# Predictions of a model fitted to DFT for materials that may not exist (not calculations)

compound & theory & free energy of segregation to grain boundaries [eV] \\
\hline
Al(I) alloy at 800 K & ML-r2SCAN & -1.76 \\